# Values estimated by a neural network for materials that may not exist

Calculations on the Pb0.5Ca0.5HfO3/LaY0.5Al0.5O3 heterojunction, pseudomorphic on Ba0.5Sr0.5Hf0.25Sn0.75O3(001) with an ML model of a dielectric-dependent hybrid+SOC (remark: this method failed a lab check) yield an electron barrier from the first layer into the second of 1.24 eV.
With an ML model of a dielectric-dependent hybrid+SOC, we obtain for the KSb0.5Nb0.5O3/BiScO3 heterojunction, pseudomorphic on GdScO3(001) (remark: this method failed a lab check) an electron barrier from the first layer into the second of 0.14 eV.
Calculations on K0.5Ag0.5NbO3/SrTiO3 on BaSnO3(001) with an ML model of a dielectric-dependent hybrid+SOC (remark: this method failed a lab check) yield an electron barrier from the first layer into the second of 0.48 eV.
With an ML model of a dielectric-dependent hybrid+SOC, we obtain for SrZrO3/Sr0.5Pb0.5Hf0.75Ti0.25O3 on SrZr0.25Hf0.75O3(001) (remark: this method failed a lab check) an electron barrier from the first layer into the second of -1.05 eV.
With an ML model of a dielectric-dependent hybrid+SOC, we obtain for the LaLu0.25Al0.75O3/Sr0.5Ba0.5TiO3 heterojunction, pseudomorphic on KNbO3(001) (remark: this method failed a lab check) an electron barrier from the first layer into the second of -2.68 eV.
With an ML model of a dielectric-dependent hybrid+SOC, we obtain for the SrSn0.25Zr0.75O3/PbTi0.25Hf0.75O3 heterojunction, pseudomorphic on PbTiO3(001) (remark: this method failed a lab check) an electron barrier from the first layer into the second of -1.76 eV.
Calculations on the Na0.5K0.5TaO3/BaGeO3 heterojunction, pseudomorphic on BaSnO3(001) with an ML model of a dielectric-dependent hybrid+SOC (remark: this method failed a lab check) yield an electron barrier from the first layer into the second of -1.89 eV.
With an ML model of a dielectric-dependent hybrid+SOC, we obtain for AgNbO3/YSc0.5In0.5O3 on K0.5Ag0.5Ta0.75Sb0.25O3(001) (remark: this method failed a lab check) an electron barrier from the first layer into the second of 3.30 eV.